Wherever a method is named below, the value is a machine-learned estimate of what it would give, not a calculation or measurement. Some random noise has been added.

For the Al–Na complex (Al_Ge–Na_i) in diamond-cubic Ge (#227), the binding energy (positive = bound) for neutral pair from neutral constituents expected from ML-estimated hybrid DFT (HSE06) is 1.3 eV.
The entry for tin on a host lattice site located at the SiGe(001)/Cr3Ge (A15) boundary (remark: an idealized interface) records the ML-estimated DFT (r2SCAN) interfacial segregation energy (energy at the preferred interface site, taking the semiconductor interior as zero) as -0.40 eV.
The ML-estimated hybrid DFT (HSE06) E_bind (positive = bound) for neutral defects for a Re_Si-Naᵢ pair in diamond cubic Si is 1.43 eV.
This section concerns pentatitanium trisilicide (10-10) (Mn5Si3 structure) covered first with oxygen impurities at 9.2e14 cm⁻² and then with tantalum(110) (remark: not checked against measurements), whose relaxed work of separation (impurity left on the energetically preferred surface) in ML-estimated DFT (r2SCAN) is about 2.4 J/m².
Checked the ML-estimated DFT (r2SCAN) interfacial work of separation (both surfaces relaxed, impurity retained by the one that binds it more strongly) for an overlayer of indium(101) on vanadium carbide (110) (rock salt structure) with 1.0e15 atoms/cm² of carbon at the buried interface (remark: not checked against measurements) and got about 0.48 J/m².
With ML-estimated DFT (r2SCAN), the relaxed separation energy per unit area for a layer of niobium(110) on a substrate of zirconia(101) (tetragonal zirconia structure) with 2.9 nitrogen atoms per square nanometre sandwiched between them (remark: not checked against measurements) is about 1.6 J/m².
System: the silver(111)/osmium diboride (210) (ruthenium diboride structure) stack with 3.8 atoms/nm² of boron between the layers (remark: not checked against measurements); functional: ML-estimated DFT (r2SCAN); work of separation: 1.8 J/m².
We report the ML-estimated DFT (r2SCAN) segregation energy per atom (most stable interface position minus a position inside the semiconductor) for the a-Sc0.9Si0.1O1.55/germanium(001) heterointerface hosting substitutional arsenic on the Ge site (remark: an idealized interface; a learned potential made the glass) as -0.31 eV.
Evaluating the total binding energy (fully separated minus clustered, neutral charge states throughout) for the Zn2Be2V cluster in diamond cubic Si (Fd-3m) with ML-estimated hybrid DFT (HSE06) gives about 6.2 eV.
Modelling Hf on Ge's site next to vanadium on Si's site in zinc-blende SiGe (F-43m, an ordered alloy) with ML-estimated hybrid DFT (HSE06), one finds that the binding energy (positive if they attract) (between neutral defects) is 2.0 eV.
